Ba in Pt at 650 K / ML-r2SCAN / Gibbs free energy of grain boundary segregation: -2.0 eV